TlC4N4H2 in C2/c, monoclinic; ML-r2SCAN; shear modulus 5.6 GPa
Ac6O12W in R-3, rhombohedral; ML-r2SCAN+rVV10; shear modulus 51 GPa
CrGaNiO4 in P4122, tetragonal; ML-r2SCAN+U; shear modulus 92 GPa
CuMn2Pd2RhSr6 in Amm2, orthorhombic; ML-r2SCAN; shear modulus 17.6 GPa
ordered Mg0.5Cd0.5CuBe2Te4 in P1, triclinic; ML-r2SCAN; shear modulus 21.6 GPa
C4ZnZr8 in I4/m, tetragonal; ML-r2SCAN; shear modulus 62 GPa
N2Tc in C2/m, monoclinic; ML-r2SCAN; shear modulus 178 GPa
MoTi3 in R-3m, rhombohedral; ML-r2SCAN; shear modulus 35.3 GPa